Estimates, from a fitted model

# ML-estimated formation enthalpy [eV/atom]; ML-estimated volume per atom [Å³]
UTa = -0.01 20.5
Cd1 Hg1 K2 Te6 U1 = -0.8 34.9
Ag6 Bi6 Nb2 O26 U3 = -1.9 14.68
Y2.98Th0.02Fe5O12 = -2.6 11.86
O9 Th3 Yb2 = -4.0 14.21
Np2 S5 = -1.5 20.9
Np1 Pb3 = -0.27 27.7
PuSi3Ag12O14 = -1.4 14.13